ML-r2SCAN predicts that a dilute Ru dopant in tin (Fd3̄m, No. 227) has a heat of solution from its element of 2.1 eV.